Estimates from a network trained on simulations (not simulated directly):

- BaAl3In7Sn3 intermetallic (#14): ML-r²SCAN maximum plasma frequency 5.10 eV
- Pd4S(001) on a TiC(100) substrate: ML-r²SCAN+rVV10 CPD 0.16 eV